Surrogate-model predictions

* HfO$_{2}$ (Pca2$_{1}$, #29), migration of the Y$_{\mathrm{Hf}}$–Va$_{\mathrm{Hf}}$ pair, polar orthorhombic, charge state -5: surrogate r2SCAN migration barrier 2.68 eV
* θ-Al$_{2}$O$_{3}$ (C2/m, #12), C$_{\mathrm{O}}$–H$_{\mathrm{i}}$ pair: surrogate HSE06 (remark: shallow levels aren't counted) (+/3+) defect level above the top of the valence band 1.74 eV
* wurtzite GaN (P63mc), Br on N's site next to Sc on Ga's site: surrogate HSE06 (remark: shallow levels aren't counted) (0/2+) defect level above the top of the valence band 2.88 eV
* 4H-SiC (P6$_{3}$mc, #186), As$_{\mathrm{Si}}$–Cu$_{\mathrm{i}}$ pair: estimated HSE06 pairing energy (positive if bound) for neutral pair from neutral constituents 1.2 eV
* low quartz (SiO$_{2}$), Cu$_{\mathrm{i}}$–K$_{\mathrm{i}}$ pair: ML-estimated HSE06 pairing energy (positive if bound) for Fermi level at the valence band maximum -1.35 eV
* ZnO, interstitial Ru (Ru$_{\mathrm{i}}$) diffusion, charge state +2: ML-estimated HSE06 migration barrier 1.41 eV
* AlN, Zn$_{\mathrm{Al}}$–N$_{\mathrm{i}}$ pair: ML-HSE06 (remark: shallow levels aren't counted) (0/+) defect level above the top of the valence band 1.23 eV
* Cu2O (Pn-3m), Fe on Cu's site next to Mo on Cu's site: ML-predicted HSE06 (remark: shallow levels aren't counted) donor ionization energy (0/+) 0.7 eV
* HfZrO$_{4}$ (Pc, #7), C$_{\mathrm{O}}$–Cu$_{\mathrm{Zr}}$ pair, alloy in an ordered configuration: estimated HSE06 pairing energy (positive if bound) for C$_{\mathrm{O}}^{4+}$ + Cu$_{\mathrm{Zr}}^{2-}$ → (C$_{\mathrm{O}}$–Cu$_{\mathrm{Zr}}$)$^{2+}$ 3.8 eV
* WS$_{2}$ (P6$_{3}$/mmc, #194), interstitial Ge (Ge$_{\mathrm{i}}$) diffusion, bulk 2H, charge state +2: surrogate r2SCAN migration barrier 1.36 eV
* Si$_{2}$N$_{2}$O (Cmc2$_{1}$, #36), interstitial Ru (Ru$_{\mathrm{i}}$) diffusion, orthorhombic, charge state +3: estimated HSE06 migration barrier 0.97 eV
* ZrO$_{2}$ (P2$_{1}$/c, #14), interstitial Pd (Pd$_{\mathrm{i}}$) diffusion, monoclinic, charge state +1: ML-estimated r2SCAN migration barrier 2.74 eV
* GaAs, Re$_{\mathrm{Ga}}$–Sn$_{\mathrm{Ga}}$ pair: ML-estimated HSE06 pairing energy (positive if bound) for Fermi level at the conduction band minimum 0.3 eV
* hafnon (HfSiO$_{4}$), Al$_{\mathrm{Hf}}$–C$_{\mathrm{O}}$ pair: ML-predicted HSE06 pairing energy (positive if bound) for Al$_{\mathrm{Hf}}^{-}$ + C$_{\mathrm{O}}^{-}$ → (Al$_{\mathrm{Hf}}$–C$_{\mathrm{O}}$)$^{2-}$ -0.2 eV
* InGaZnO4 (P2/m), I on O's site next to interstitial Fe, an ordered alloy: ML-estimated HSE06 (remark: shallow levels aren't counted) (3+/4+) defect level above the top of the valence band 0.27 eV
* CaF$_{2}$ (Fm$\bar{3}$m, #225), interstitial Sn (Sn$_{\mathrm{i}}$) diffusion, fluorite-type, charge state +4: estimated r2SCAN migration barrier 2.7 eV
* BN (F$\bar{4}$3m, #216), K$_{\mathrm{B}}$–Li$_{\mathrm{i}}$ pair: ML-HSE06 (remark: shallow levels aren't counted) acceptor ionization energy (-/0) 1.89 eV
* diamond (C), Al$_{\mathrm{C}}$–Zn$_{\mathrm{C}}$ pair: estimated HSE06 (remark: shallow levels aren't counted) (2-/-) defect level above the top of the valence band 4.88 eV
* diamond-cubic Ge (Fd-3m), As on Ge's site next to Zn on Ge's site: ML-predicted HSE06 pairing energy (positive if bound) for Fermi level at the valence band maximum 0.87 eV
* α-SnO, Na$_{\mathrm{Sn}}$–Sr$_{\mathrm{Sn}}$ pair: ML-predicted HSE06 pairing energy (positive if bound) for neutral pair from neutral constituents 0.16 eV
* Si, Al$_{\mathrm{Si}}$–Be$_{\mathrm{i}}$ pair: ML-predicted HSE06 (remark: shallow levels aren't counted) (-/+) defect level above the top of the valence band 1.09 eV
* cubic BAs (F-43m), La on B's site next to interstitial Cl: surrogate HSE06 pairing energy (positive if bound) for La$_{\mathrm{B}}^{0}$ + Cl$_{\mathrm{i}}^{+}$ → (La$_{\mathrm{B}}$–Cl$_{\mathrm{i}}$)$^{+}$ 0.6 eV
* beta-Si3N4 (P63/m), Br on N's site next to Ge on Si's site: ML-HSE06 (remark: shallow levels aren't counted) (2-/0) defect level below the bottom of the conduction band 0.97 eV
* AlAs, Cl$_{\mathrm{As}}$–F$_{\mathrm{i}}$ pair: ML-HSE06 (remark: shallow levels aren't counted) (-/+) defect level above the top of the valence band 1.81 eV